Predictions of a model fitted to DFT for real and hypothetical materials:

When Au(001) on ScPO4(100) (zircon structure) is calculated with ML-r²SCAN+rVV10, the equilibrium interfacial distance d_0 is 2.27 Å. We ran ML-r²SCAN+rVV10 on VB(101) with a Pt3Sn(111) overlayer and found that its equilibrium interfacial distance d_0 is 1.72 Å. We ran ML-r²SCAN+rVV10 on Ce(001) on HfO2(210) (polar orthorhombic hafnia structure) and found that its equilibrium interfacial distance d_0 is 1.66 Å. When Mo2N(001) with a Ru(0001) overlayer is calculated with ML-r²SCAN+rVV10, the equilibrium interfacial distance d_0 is 2.19 Å.